None of the values below was calculated or measured; each is a machine-learned estimate of what the named method would yield. Some random noise has been added.

Note on interstitial Cr at the Ge(110) face beneath a layer of Ir2Si (remark: an idealized interface): dopant segregation energy (best interface site relative to the semiconductor interior, negative if the interface is preferred) with estimated r²SCAN is -2.7 eV.
Within the estimated r²SCAN approximation, the segregation energy (final minus initial energy as the dopant leaves the semiconductor interior for the best interface site) for Lu (hcp) on Si(001) with a single Mo interstitial at the interface (remark: an idealized interface) takes the value -2.8 eV.
The estimated r²SCAN value of the segregation energy for Sb substituting for Si at the interface of Si(001) with an overlayer of CaBi2 (remark: an idealized interface) is -1.8 eV.
Turning to Si substituting for Ge at the interface of Ge(001) with an overlayer of Hf5Si3 (Mn5Si3 type) (remark: an idealized interface), the estimated r²SCAN best-site segregation energy (interface minus semiconductor interior) amounts to about -0.06 eV.
